Values estimated by a neural network for known or invented materials (not simulated directly)

monolayer MoTe2 on 1T-TaS2 | ML-r2SCAN+rVV10 | work of separation without relaxation 0.34 J/m2
amorphous Si39Al35Ca26 oxynitride with 28% N | ML-r2SCAN with HSE06's shift (remark: a learned potential made the glass; this method failed a lab check) | estimated Tauc optical gap 5.17 eV
AgBTe2 (space group C2/c) | ML-HSE | optical dielectric constant 9.1
Zn2MnFe3O8 (space group C2/m) | ML-r2SCAN+U | electron band mass 2.12 m_e